Machine-learning estimates for real and hypothetical materials (not calculations):

## Gd1 Mo1 O4 (P4/nbm)
ML-HSE06 hybrid DFT results
high-frequency dielectric constant ε∞: 4.67

## BaCaPt2F12 (P3m1)
ML-PBEsol+U results
high-frequency dielectric constant ε∞: 2.62

## Bi1 Ga3 P2 S2 (Pna2_1)
ML-r2SCAN meta-GGA results
r2SCAN high-frequency relative permittivity: 9.0

## Cs2Ca2Ge7Se11 (C2221)
ML-r2SCAN meta-GGA results
r2SCAN high-frequency relative permittivity: 7.30